These calculated values have been blurred a little, so none is exact.

Result for Zn at the Al position next to Hf at the Al position in sapphire (Al2O3), approximate PBE0 level, transition level ε(+/0) measured from the VBM: about 0.60 eV.
The approximate PBE0 data give the transition level ε(0/2-) measured from the VBM for the H interstitial next to Al at the Si position in beta-Si3N4 as 4.58 eV.
Q: What is the approximate DFT-r2SCAN transition level ε(4+/3+) measured from the VBM for the O vacancy next to C at the Al position in corundum (Al2O3) (remark: a lower state of C_Al–v_O(+4) may be missing; C_Al–v_O(+4) may not be converged; C_Al–v_O(+3) may not be converged; C_Al–v_O can rearrange into a lower defect)? A: 0.02 eV.
For reference, the approximate DFT-HSE06 transition level ε(0/-) measured from the VBM for Si at the B position next to an As-on-B antisite in cubic BAs (F-43m, no. 216) is about 1.2 eV.
With exchange and correlation described by approximate PBE0, the transition level ε(+/0) measured from the VBM for Hf at the Al position next to Hf at the Al position in theta-Al2O3 is about 5.29 eV.
Approximate DFT-HSE06 puts the transition level ε(2+/0) measured from the VBM for In at the Zn position next to Cl at the Se position in ZnSe at 1.27 eV.
